Neural-network predictions for real and hypothetical materials (not first-principles results).

BeLiHBr2 [P-3m1], (0001) surface
functional: ML-r2SCAN+rVV10
ionization energy: 7.3 eV

InP/In0.5Al0.5As0.375P0.625 on GaAs(001)
functional: ML-HSE06 with spin–orbit coupling
remark: this method failed a lab check
valence band step from In₀.₅Al₀.₅As₀.₃₇₅P₀.₆₂₅ to InP: 0.2 eV

Zn₆CoSn₅ [Cmmm]
functional: ML-r²SCAN
plasma energy: 5.0 eV

ruthenium dioxide–In₂AsP(001) interface
functional: ML-r²SCAN
energy per unit interface area: -1.6 J/m²

a-Al₃₂.₉Mg₅.₃Si₂.₄O₅₉.₄
functional: ML-r2SCAN+rVV10
remark: a learned potential made the glass
formation energy per atom (E_form): -3.2 eV/atom

Zn₅AuCa₆ [Cmmm], (111) slab
functional: ML-r²SCAN
work function φ: 2.9 eV

Sc2ReOs3 [P63/mmc], Os and Re on each other's sites, charge: 0
functional: ML-r²SCAN
energy required to interchange two atoms on nearby lattice sites: 0.0 eV

cubic aluminum phosphide (111)A on top of orthorhombic Si₂CN₄(100)
functional: ML-r2SCAN+rVV10
remark: this method failed a lab check
work of separation (WoS): 1.5 J/m²